crystal; functional; remark; hole barrier from the first layer into the second [eV]
AlGaN (Al content 81.25%)–InAlN (In content 31.25%) heterointerface on a (10−10) In0.1875Al0.8125N substrate; ML-HSE06 + spin-orbit coupling; this method failed a lab check; -0.49